Formula & Space group & Theory & Result \\
\hline
Pd(001) on top of zinc blende-type SiC(110) & - & ML-r2SCAN+rVV10 with HSE06 band edges & n-type SBH 0.94 eV \\
Na4MgIn3Ag2Cl15 & Pm & ML-r2SCAN+rVV10 & valence-band hole effective mass 3.6 m₀ \\